Approximate values from a learned model for real and hypothetical materials:

Calculations on O16H18Br2N2Zn (P21/c) with ML-DFT-HSE06 yield a predicted minimum direct band gap of 5.88 eV.
With ML-DFT-r2SCAN, we obtain for neutral Va_Ru in Ta3Ru (P4/mmm, #123) (μ_Ru at the Ru-rich limit) a total magnetic moment change ΔM of 0.00 μB.